# Neural-network predictions for real and hypothetical materials

ML-r2SCAN+rVV10 gives WTi2N3 (Immm, No. 71) an interband ε2 (3 eV) of 3.85.

ML-r²SCAN predicts that GaAl3Sr4 (P4/mmm, No. 123) has an interband ε2 (3 eV) of 6.59.